A fitted model's guesses (not first-principles results):

* V2NiSr2(11-20) [P3m1, #156]: ML-r²SCAN work function 2.80 eV
* Pd3Sb [Pmmn, #59], neutral Pd monovacancy, palladium-rich environment: ML-r²SCAN defect formation enthalpy ΔHf 0.53 eV
* CrB4(100)/ScPO4(110): ML-r²SCAN+rVV10 (remark: this method failed a lab check) ideal work of separation 1.49 J m-2
* amorphous Al59Sr26W15 oxide: ML-r²SCAN (remark: a learned potential made the glass) static relative permittivity 9.6